crystal & space group & system & method & result \\
\hline
hexagonal Cs₃In₂Br₉ & P6₃/mmc, hexagonal & (101̄0) surface & ML-r2SCAN+rVV10 & estimated gap at face 2.75 eV \\
Ag4PbV5O15Cl & P4 & - & ML-DFT (r2SCAN) & elastic constant (C66) 22.8 GPa \\